Predictions of a model fitted to DFT for known or invented materials (not simulated directly).

- ordered In1.5Ga0.5O3 (space group Ia-3), Cl_i defect: an ML model of the study of a defect (r2SCAN, against HSE06's band edges) (remark: further charges may be stable) energy of formation of the defect with the Fermi energy at the gap centre, in the growth limit that favours it 4.61 eV
- In3GaP4 (space group P-43m), Sn on In's site: an ML model of the study of a defect (r2SCAN, against HSE06's band edges) (remark: further charges may be stable) energy of formation of the defect with the Fermi energy at the gap centre, in the growth limit that favours it -0.11 eV
- Ga7AlSb8 (space group F-43m), C on Sb's site, in the growth that favours it most: ML-r2SCAN+rVV10 with HSE06 band edges (remark: further charges may be stable) formation energy with the Fermi level at midgap 2.04 eV
- kotoite-type magnesium orthoborate, Al_Mg defect, defect formation energy minimized over growth conditions: ML-r2SCAN with HSE06 band edges (remark: further charges may be stable) formation energy with the Fermi level at midgap 0.26 eV
- Cu2GaInS4 (space group I-4), Br_S defect: an ML model of the study of a defect (r2SCAN+rVV10, against HSE06's band edges) (remark: further charges may be stable) energy of formation of the defect with the Fermi energy at the gap centre, in the growth limit that favours it 0.76 eV
- MnO4Ti (space group P42/m), Mn_i defect, defect formation energy minimized over growth conditions: ML-r2SCAN with HSE06 band edges (remark: further charges may be stable) formation energy with the Fermi level at midgap -0.53 eV
- AgInSTe (space group I212121), F_Te defect, defect formation energy minimized over growth conditions: ML-r2SCAN+rVV10 with HSE06 band edges (remark: further charges may be stable) formation energy with the Fermi level at midgap 1.17 eV
- scandium tantalate (ScTaO4) (space group P2/c), Ca_i defect: an ML model of the study of a defect (r2SCAN, against HSE06's band edges) (remark: further charges may be stable) energy of formation of the defect with the Fermi energy at the gap centre, in the growth limit that favours it 1.64 eV
- O6Se2Ti (space group P21/c), N_i defect, defect formation energy minimized over growth conditions: ML-r2SCAN with HSE06 band edges (remark: further charges may be stable) formation energy with the Fermi level at midgap 3.98 eV
- Y4Hf3O12 (space group P-1), Cl on O's site, in the growth that favours it most: ML-r2SCAN with HSE06 band edges (remark: further charges may be stable) formation energy with the Fermi level at midgap 0.82 eV
- ordered CdSe0.25S0.75 (space group Pmn21), F_Se defect, defect formation energy minimized over growth conditions: ML-r2SCAN+rVV10 with HSE06 band edges (remark: further charges may be stable) formation energy with the Fermi level at midgap 0.58 eV
- Gd2In3O30V6Y9 (space group R-3), Bi_In defect: an ML model of the study of a defect (r2SCAN+rVV10, against HSE06's band edges, with one trapped carrier's self-interaction removed) (remark: further charges may be stable) energy of formation of the defect with the Fermi energy at the gap centre, in the growth limit that favours it 0.81 eV
- BaMnSe2 (space group Pnma), Ba vacancy, in the growth that favours it most: ML-r2SCAN+rVV10 with HSE06 band edges (remark: further charges may be stable) formation energy with the Fermi level at midgap 0.49 eV
- LaSe3Y (space group C2/m), Br_Se defect, defect formation energy minimized over growth conditions: ML-r2SCAN+rVV10 with HSE06 band edges (remark: further charges may be stable) formation energy with the Fermi level at midgap -0.70 eV
- indium monosulfide (InS) (space group Pnnm), Ru_i defect: an ML model of the study of a defect (r2SCAN, against HSE06's band edges) (remark: further charges may be stable) energy of formation of the defect with the Fermi energy at the gap centre, in the growth limit that favours it 2.67 eV
- S4Tb2Zn (space group Pnma), H_i defect: an ML model of the study of a defect (r2SCAN+rVV10, against HSE06's band edges) (remark: further charges may be stable) energy of formation of the defect with the Fermi energy at the gap centre, in the growth limit that favours it 1.42 eV
- barium magnesium niobate (Ba3MgNb2O9) (space group P-3m1), Na_Mg defect, defect formation energy minimized over growth conditions: ML-r2SCAN with HSE06 band edges (remark: further charges may be stable) formation energy with the Fermi level at midgap 0.00 eV
- CuBSeS (space group Cc), Ru on Cu's site, in the growth that favours it most: ML-r2SCAN with HSE06 band edges (remark: further charges may be stable) formation energy with the Fermi level at midgap 3.47 eV
- tungsten diselenide (WSe2) (space group P63/mmc), N_Se defect: an ML model of the study of a defect (r2SCAN+rVV10, against HSE06's band edges) (remark: further charges may be stable) energy of formation of the defect with the Fermi energy at the gap centre, in the growth limit that favours it 0.94 eV
- Be7O8Zn (space group C2), Fe_i defect: an ML model of the study of a defect (r2SCAN, against HSE06's band edges) (remark: further charges may be stable) energy of formation of the defect with the Fermi energy at the gap centre, in the growth limit that favours it 6.06 eV
- CdTe (space group P63mc), interstitial Co: an ML model of the study of a defect (r2SCAN, against HSE06's band edges) (remark: further charges may be stable) energy of formation of the defect with the Fermi energy at the gap centre, in the growth limit that favours it 1.65 eV
- BrCl2K7O2 (space group I4/mmm), V_Br defect, defect formation energy minimized over growth conditions: ML-r2SCAN with HSE06 band edges (remark: further charges may be stable) formation energy with the Fermi level at midgap 0.27 eV
- AgCuSiSnTe4 (space group I-4), V_Ag defect, defect formation energy minimized over growth conditions: ML-r2SCAN+rVV10 with HSE06 band edges (remark: further charges may be stable) formation energy with the Fermi level at midgap -0.18 eV
- AgCuSiTe3 (space group Cc), F_Te defect, defect formation energy minimized over growth conditions: ML-r2SCAN+rVV10 with HSE06 band edges (remark: further charges may be stable) formation energy with the Fermi level at midgap 1.77 eV
- HfO4Pb (space group Pbcm), O_i defect, defect formation energy minimized over growth conditions: ML-r2SCAN with HSE06 band edges (remark: further charges may be stable) formation energy with the Fermi level at midgap 2.71 eV
- As2CaGa2 (space group R-3m), Al_i defect, defect formation energy minimized over growth conditions: ML-r2SCAN with HSE06 band edges (remark: further charges may be stable) formation energy with the Fermi level at midgap 2.88 eV
- copper indium oxide (CuInO2) (space group P63/mmc), Cu_i defect, defect formation energy minimized over growth conditions: ML-r2SCAN with HSE06 band edges (remark: further charges may be stable) formation energy with the Fermi level at midgap 1.52 eV
- ordered Al0.125Ga0.875N (space group F-43m), F_i defect: an ML model of the study of a defect (r2SCAN, against HSE06's band edges) (remark: further charges may be stable) energy of formation of the defect with the Fermi energy at the gap centre, in the growth limit that favours it 4.34 eV
- Ag3Ge5P6 (space group I-43m), interstitial H: an ML model of the study of a defect (r2SCAN, against HSE06's band edges) (remark: further charges may be stable) energy of formation of the defect with the Fermi energy at the gap centre, in the growth limit that favours it 1.47 eV
- CdCu2S2Se2Sn (space group C2), Cl_S defect, defect formation energy minimized over growth conditions: ML-r2SCAN with HSE06 band edges (remark: further charges may be stable) formation energy with the Fermi level at midgap 0.62 eV
- calcium hafnate (CaHfO3) (space group P31), V_Ca defect, defect formation energy minimized over growth conditions: ML-r2SCAN with HSE06 band edges (remark: further charges may be stable) formation energy with the Fermi level at midgap -0.05 eV
- ordered Mg0.25Cd0.75Te (space group P-43m), S_i defect: an ML model of the study of a defect (r2SCAN+rVV10, against HSE06's band edges) (remark: further charges may be stable) energy of formation of the defect with the Fermi energy at the gap centre, in the growth limit that favours it 1.95 eV